K2LiGaAs2 (#72) by ML-r²SCAN+rVV10 and r²SCAN => conduction-band polaron binding energy 25 meV
C2H2KN5O2 (#14) by ML-r²SCAN+rVV10 => estimated direct-gap volume deformation potential a_V 0.93 eV
GaAs0.6875P0.3125/In0.25Ga0.75As0.125P0.875 on GaAs(001) by ML-HSE06 + SOC => estimated E_g(GaAs0.6875P0.3125) 1.55 eV
Cs4Rb2YLuH12 (Cc) by ML-r²SCAN => c_V(298 K) 0.334 J g⁻¹ K⁻¹